compound & space group & theory & result \\
\hline
In$_{14}$Cu$_{2}$AuO$_{25}$ & P2/m & ML-r2SCAN+U+rVV10 & average linear thermal expansivity at T = 300 K 6.7 ×10⁻⁶ K⁻¹ \\
Pt$_{5}$Te$_{8}$ & Cmme & ML-r2SCAN, quasi-harmonic to first order & mean linear thermal expansion coefficient at 300 K from r2SCAN 9.6 ×10⁻⁶ K⁻¹ \\
LaCo2P2 & I4/mmm & ML-r2SCAN, quasi-harmonic to first order & mean linear thermal expansion coefficient at 300 K from r2SCAN 10.3 ×10⁻⁶ K⁻¹ \\
TaGa$_{2}$Mo & P4/nmm & ML-r2SCAN, quasi-harmonic to first order & mean linear thermal expansion coefficient at 300 K from r2SCAN 9.0 ×10⁻⁶ K⁻¹ \\
Al$_{32}$GeSbP$_{30}$ & P4mm & ML-r2SCAN, quasi-harmonic to first order & mean linear thermal expansion coefficient at 300 K from r2SCAN 4.2 ×10⁻⁶ K⁻¹ \\
TiGe & Pnma & ML-r2SCAN, quasi-harmonic to first order & mean linear thermal expansion coefficient at 300 K from r2SCAN 9.9 ×10⁻⁶ K⁻¹ \\
ZnP$_{2}$ (zinc diphosphide) & C2/c & ML-DFT-r2SCAN & average linear thermal expansivity at T = 300 K 6.8 ×10⁻⁶ K⁻¹ \\
LaTb$_{4}$ThSe$_{7}$ & Pmmm & ML-r2SCAN+rVV10, quasi-harmonic to first order & mean linear thermal expansion coefficient at 300 K from r2SCAN 11.1 ×10⁻⁶ K⁻¹ \\
ordered Hf$_{0.5}$Ti$_{0.5}$N & R-3m & ML-r2SCAN, quasi-harmonic to first order & mean linear thermal expansion coefficient at 300 K from r2SCAN 7.1 ×10⁻⁶ K⁻¹ \\
BiRhO & P4/nmm & ML-r2SCAN+rVV10, quasi-harmonic to first order & mean linear thermal expansion coefficient at 300 K from r2SCAN 10.0 ×10⁻⁶ K⁻¹ \\
Zn$_{4}$Ga$_{5}$Fe$_{7}$Si$_{16}$Pd$_{6}$ & P3m1 & ML-r2SCAN, quasi-harmonic to first order & mean linear thermal expansion coefficient at 300 K from r2SCAN 11.2 ×10⁻⁶ K⁻¹ \\
NaBaAlTeO6 & P4/nmm & ML-r2SCAN, quasi-harmonic to first order & mean linear thermal expansion coefficient at 300 K from r2SCAN 11.6 ×10⁻⁶ K⁻¹ \\
Mg3Rh4As & I4/mmm & ML-r2SCAN, quasi-harmonic to first order & mean linear thermal expansion coefficient at 300 K from r2SCAN 11.5 ×10⁻⁶ K⁻¹ \\
Y$_{3}$PbC & Pm-3m & ML-r2SCAN, quasi-harmonic to first order & mean linear thermal expansion coefficient at 300 K from r2SCAN 9.0 ×10⁻⁶ K⁻¹ \\
Li$_{3}$UBi$_{2}$ & P-3m1 & ML-r2SCAN+rVV10, quasi-harmonic to first order & mean linear thermal expansion coefficient at 300 K from r2SCAN 21.0 ×10⁻⁶ K⁻¹ \\
Nb6GaC3 & P21/m & ML-r2SCAN, quasi-harmonic to first order & mean linear thermal expansion coefficient at 300 K from r2SCAN 5.7 ×10⁻⁶ K⁻¹ \\
MgAs$_{2}$O$_{6}$ & Pbcn & ML-DFT-r2SCAN & average linear thermal expansivity at T = 300 K 6.6 ×10⁻⁶ K⁻¹ \\
Ba$_{3}$Sc$_{2}$O$_{6}$ & I4/mmm & ML-r2SCAN, quasi-harmonic to first order & mean linear thermal expansion coefficient at 300 K from r2SCAN 11.6 ×10⁻⁶ K⁻¹ \\
ZrNF & P21/c & ML-r2SCAN, quasi-harmonic to first order & mean linear thermal expansion coefficient at 300 K from r2SCAN 8.4 ×10⁻⁶ K⁻¹ \\
Li$_{2}$MgSnSe$_{4}$ & P4/m & ML-DFT-r2SCAN & average linear thermal expansivity at T = 300 K 17.3 ×10⁻⁶ K⁻¹ \\
CdIr & P6/mmm & ML-DFT-r2SCAN & average linear thermal expansivity at T = 300 K 9.7 ×10⁻⁶ K⁻¹ \\
Na$_{4}$CdGe$_{2}$Se$_{6}$ & C2 & ML-DFT-r2SCAN & average linear thermal expansivity at T = 300 K 24.0 ×10⁻⁶ K⁻¹ \\
Ba$_{4}$Si$_{3}$O$_{10}$ & I4/mmm & ML-DFT-r2SCAN & average linear thermal expansivity at T = 300 K 12.6 ×10⁻⁶ K⁻¹ \\
HCrO2 & R-3m & ML-DFT-r2SCAN & average linear thermal expansivity at T = 300 K 5.9 ×10⁻⁶ K⁻¹ \\